Estimated by a model fitted to DFT

formula & symmetry & case & theory & result \\
\hline
wurtzite GaN & P63mc & substitutional S on the N site as a nearest neighbour of a single Be interstitial & ML-estimated HSE06 & binding energy associated with S_N(+1) + Be_i(+2) + 2 e⁻ → S_N–Be_i(+1) -0.38 eV \\
corundum (Al2O3) & - & substitutional Mg on the Al sublattice paired with a W_Al substitution & estimated HSE06 & pair binding energy (Mg_Al(-1) + W_Al(+1) → Mg_Al–W_Al(0)) 0.48 eV \\